Machine-learning estimates, not calculations

Q: What does ML-r²SCAN+rVV10 give for cubic FeNi3(110) on top of SiO2(100) (P41212) (remark: this method failed a lab check: work of separation)?
A: The work of separation W_sep is 2.59 J/m².

Q: What does ML-r²SCAN+rVV10 give for cubic TiC(100) on top of tetragonal TiAl3(001)?
A: The work of separation W_sep is 2.91 J/m².

Q: What does ML-r²SCAN+rVV10 give for rhombohedral RbLaSe2(0001) on top of cubic AlP(111)A?
A: The work of separation W_sep is 0.21 J/m².

Task: estimate the ML-r²SCAN+rVV10 result for hexagonal Pt2Si3(0001) on top of rhombohedral SrCN2(11-20) (remark: this method failed a lab check: work of separation).
Answer: work of separation W_sep 1.17 J/m²

Task: estimate the ML-r²SCAN+rVV10 result for Cu(111) on Mo-ended Mo3Si(001) (A15 structure) (remark: this method has passed no lab check, and failed one on pairs that react).
Answer: work of separation W_sep 3.07 J/m²

Q: What does ML-r²SCAN+rVV10 give for trigonal SrMg2N2(10-11) on top of cubic Ge(100)?
A: The work of separation W_sep is 0.97 J/m².

Task: estimate the ML-r²SCAN+rVV10 result for trigonal Sc2C(01-11) on top of trigonal MgI2(01-11) (remark: this method failed a lab check: work of separation).
Answer: work of separation W_sep 0.74 J/m²

Task: estimate the ML-r²SCAN+rVV10 result for P6/mmm YGa2(0001) on C2/m Hf2Te(100).
Answer: work of separation W_sep 1.82 J/m²

Task: estimate the ML-r²SCAN+rVV10 result for hexagonal ZrB2(0001) on top of cubic TiC(100).
Answer: work of separation W_sep 3.93 J/m²

Task: estimate the ML-r²SCAN+rVV10 result for hexagonal MoP(0001) on top of tetragonal Zr2Si(101).
Answer: work of separation W_sep 4.1 J/m²

Task: estimate the ML-r²SCAN+rVV10 result for tetragonal Y2BiO2(101) on top of cubic RuAl(111).
Answer: work of separation W_sep 2.44 J/m²

Q: What does ML-r²SCAN+rVV10 give for Fm-3m LaMg3(110) on P-6m2 NbN(10-10)?
A: The work of separation W_sep is 2.58 J/m².

Q: What does ML-r²SCAN+rVV10 give for Fm-3m ThSe(100) on P6/mmm NbAu2(10-11)?
A: The work of separation W_sep is 2.3 J/m².